Estimates from a network trained on simulations for possibly hypothetical materials (not first-principles results).

compound	space group	system	method	remark	(0/-1) CTL above the VBM [eV]
Li3BO3	P21/c	Ir on B's site	ML-HSE	further charges may be stable	4.36
Sc2Se3	Fddd	N on Se's site	ML-r2SCAN with HSE06 band edges	further charges may be stable	0.01
zinc germanium diphosphide	#122	P on the Ge site	ML-r2SCAN with HSE06 band edges	further charges may be stable	1.73
Cs₃GeAsSe₇	#2	N replacing Se	ML-HSE	further charges may be stable	1.11
Cs₄Mg₃H₁₀	#64	Al replacing Mg	ML-r2SCAN with HSE06 band edges	further charges may be stable	3.93
Y₆ZnO₇(PO₄)₂	#5	C replacing O	ML-HSE	further charges may be stable	3.01
Ag₂Sc₂Te₃Se	#5	Mg replacing Sc	ML-r2SCAN+rVV10 with HSE06 band edges	further charges may be stable	0.03
Cu₂MoO₄	#70	N replacing O	ML-HSE	further charges may be stable	0.79